Surrogate-model predictions

NiSb(10-10) covered by LuMg(100); estimated r²SCAN+rVV10; work of separation: 2.58 J/m²
Te2O5(10-1) covered by Cr2AlC(0001); estimated r²SCAN+rVV10 (remark: this method failed a lab check: work of separation); work of separation: 3.61 J/m²
CaHBr(001) covered by TiC(100); estimated r²SCAN+rVV10 (remark: this method failed a lab check: work of separation); work of separation: 0.24 J/m²
BeO2H2(001) covered by Mo2N(101); estimated r²SCAN+rVV10 (remark: this method failed a lab check: work of separation); work of separation: 0.97 J/m²